A fitted model's guesses for real and hypothetical materials (not first-principles results)

CrSb2O6 (space group C2/c), potassium dopant on a chromium site (K(Cr)), optimal growth conditions for forming the defect by ML-r2SCAN+rVV10 with HSE06 band edges (remark: further charges may be stable) => defect formation energy with EF halfway between the VBM and CBM 4.51 eV
SrGe7N10 (space group Pc), carbon dopant on a nitrogen site (C(N)), optimal growth conditions for forming the defect by ML-r2SCAN with HSE06 band edges (remark: further charges may be stable) => defect formation energy with EF halfway between the VBM and CBM 2.32 eV
intermetallic Na3Ag3Bi2 (space group R-3m), magnesium dopant on a sodium site (Mg(Na)), optimal growth conditions for forming the defect by ML-r2SCAN with HSE06 band edges (remark: further charges may be stable) => defect formation energy with EF halfway between the VBM and CBM 0.72 eV
Ba3TaAs3O (space group Pnma), silver dopant on a barium site (Ag(Ba)) by an ML model of the study of a defect (r2SCAN+rVV10, against HSE06's band edges, with one trapped carrier's self-interaction removed) (remark: further charges may be stable) => energy of formation of the defect with the Fermi energy at the gap centre, in the growth limit that favours it 1.68 eV
Hf2N2S (space group P-3m1), hydrogen interstitial defect (H(i)), optimal growth conditions for forming the defect by ML-r2SCAN with HSE06 band edges (remark: further charges may be stable) => defect formation energy with EF halfway between the VBM and CBM 1.44 eV
Ba2As6O17 (space group P21), barium self-interstitial (Ba(i)), optimal growth conditions for forming the defect by ML-r2SCAN with HSE06 band edges (remark: further charges may be stable) => defect formation energy with EF halfway between the VBM and CBM 2.81 eV
strontium calcium oxide (SrCaO2) (space group Pnma), vacant oxygen site (Va(O)), optimal growth conditions for forming the defect by ML-r2SCAN with HSE06 band edges (remark: further charges may be stable) => defect formation energy with EF halfway between the VBM and CBM -0.31 eV
Ge3O4 (space group P42/mbc), carbon dopant on an oxygen site (C(O)), optimal growth conditions for forming the defect by ML-r2SCAN with HSE06 band edges (remark: further charges may be stable) => defect formation energy with EF halfway between the VBM and CBM 2.62 eV